Within ML-r2SCAN with HSE06 band edges, PtIn2 on ZnS(001) (remark: this method failed a lab check) is found to have an electron Schottky barrier of 1.59 eV.
InAlP$_{2}$(001) contacted by CuAl was studied in ML-r2SCAN with HSE06 band edges (remark: this method failed a lab check), where its electron Schottky barrier equals 1.05 eV.
4H-SiC(0001) contacted by YSn$_{3}$ was studied in ML-r2SCAN with HSE06 band edges (remark: this method failed a lab check), where its electron Schottky barrier equals 1.36 eV.
ZrAl3 on ZnO(10-10) was studied in ML-r2SCAN with HSE06 band edges (remark: this method failed a lab check), where its electron Schottky barrier equals -0.35 eV.
Si(110) contacted by TiRu, with Ir segregated at the interface was studied in ML-r2SCAN with HSE06 band edges (remark: this method failed a lab check), where its electron Schottky barrier equals 0.55 eV.
Within ML-r2SCAN with HSE06 band edges, SiGe(110) contacted by Ru$_{2}$Si (remark: this method failed a lab check) is found to have an electron Schottky barrier of 0.73 eV.
Within ML-r2SCAN with HSE06 band edges, Ge(001) contacted by TiFe$_{2}$ (remark: this method failed a lab check) is found to have an electron Schottky barrier of 0.43 eV.
Within ML-r2SCAN with HSE06 band edges, Si(111) contacted by TiNi$_{2}$Ga (remark: this method failed a lab check) is found to have an electron Schottky barrier of 0.38 eV.
β-Ga$_{2}$O$_{3}$(-201) contacted by Rh$_{2}$Si was studied in ML-r2SCAN with HSE06 band edges (remark: this method failed a lab check), where its electron Schottky barrier equals 0.29 eV.
LaNi3 on Ge(001) was studied in ML-r2SCAN with HSE06 band edges (remark: this method failed a lab check), where its electron Schottky barrier equals 0.31 eV.
Ge(001) contacted by Zr$_{2}$Ga was studied in ML-r2SCAN with HSE06 band edges (remark: this method failed a lab check), where its electron Schottky barrier equals 0.45 eV.
GaP(001) contacted by VRh$_{3}$ was studied in ML-r2SCAN with HSE06 band edges (remark: this method failed a lab check), where its electron Schottky barrier equals 1.19 eV.